# Learned estimates of DFT results (not first-principles results)

[ML-HSE06 + SOC] GaSb0.5As0.5/InAs heterostructure, pseudomorphic on InP(110) (remark: this method failed a lab check): valence band offset ΔEv (positive if lower in InAs) = 0.18 eV
[an ML model of a dielectric-dependent hybrid + SOC] LaScO3/CaSnO3 heterostructure, pseudomorphic on SrZr0.75Ge0.25O3(001) (remark: this method failed a lab check): valence band offset ΔEv (positive if lower in CaSnO3) = 0.75 eV
[ML-r2SCAN, quasi-harmonic to first order] CePdSi3N6 [P2_1/m]: average linear CTE at 300 K (r2SCAN) = 4.2 ×10⁻⁶ K⁻¹
[ML-r2SCAN0] Hf2ZrO6 [C2/m]: static dielectric constant κ = 15.3
[an ML model of a learned potential] amorphous Ge19Sb4S77: density ρ = 2.44 g/cm3
[ML-r2SCAN meta-GGA] Ti3Pt/amorphous Al2O3 (remark: a learned potential made the glass): ideal work of separation with unrelaxed surfaces = 3.38 J/m²
[ML-r2SCAN on a learned potential's paths] LaMg5Pt2 [Immm], v_{La} migration, path: the easiest: migration barrier = 1.72 eV
[ML-r2SCAN with HSE06 band edges] BaO [P6_3/mmc], Ba-site Pr (Pr_{Ba}), under the most favorable growth conditions for the defect (remark: further charges may be stable): formation energy with the Fermi level at midgap = -1.26 eV
[ML-r2SCAN meta-GGA] CdZnTe2 (110)/LaCu2 interface: interface energy per unit area = -1.06 J/m²
[ML-r2SCAN+rVV10] C12H14O2 [C2/c]: hole effective mass mh* = 6.0 m_0
[ML-r2SCAN+rVV10] amorphous 63HfO2-21MgO-16TiO2 (mol%) (remark: a learned potential made the glass): density ρ = 7.70 g/cm3
[ML-r2SCAN with hybrid band edges] interface between amorphous Hf0.9Sc0.1O1.95 and 4H-SiC (remark: a learned potential made the glass; this method failed a lab check): electron injection barrier = 0.86 eV
[ML-r2SCAN+rVV10] Te [C2/m], isolated Ru impurity: E_sol relative to the pure solute element = 0.20 eV
[ML-r2SCAN+rVV10] BL TiSTe (remark: this method failed a lab check): work of separation W_sep = 0.332 J/m²
[ML-r2SCAN+U] (010) Co2O3 surface [Cmcm]: γ_surf = 1.14 J/m²
[ML-HSE06 on a learned potential's paths] Ba2Ti3Te6Pb3S9 [P-1], S migration by the interstitial mechanism, path: the easiest: migration barrier = 0.64 eV
[ML-HSE06 hybrid DFT] InAlP2 [R3m], P antisite on the Al site (P_{Al}) (remark: further charges may be stable): ε(+/0) − Ev = 1.11 eV
[ML-r2SCAN meta-GGA] Ba3SrSc2Ta2O12 [P4_2/mcm]: electronic contribution to the dielectric constant from r2SCAN = 4.49
[ML-DFT (PBEsol)] Co6Al19 [C2/m], (100) surface: work function Φ = 4.26 eV
[ML-r2SCAN meta-GGA] crystalline MoTaC2 on amorphous SiO2 (remark: a learned potential made the glass; this method failed a lab check): eWF = 4.11 eV
[ML-r2SCAN+rVV10] (010) K2Ag2US4 surface [C2/m]: ionization potential = 4.01 eV
[ML-r2SCAN meta-GGA] Pr2IrPt3 [P4_332]: B0 = 166 GPa
[ML-RPBE] (20-1) Ti3Ta7 surface [P2/m]: Ead of N using RPBE = -2.73 eV
[ML-r2SCAN+rVV10 with HSE06 band edges] P63mc ZnO(10-10) on Pbca ZnAs(100): valence band offset ΔEv (positive if lower in ZnAs) = -2.22 eV